Surrogate-model predictions

Within surrogate r²SCAN, arsenic diffusing interstitially in cubic silicon carbide (SiC) [No. 216] (3C, charge state 0) is found to have a migration barrier of 1.69 eV.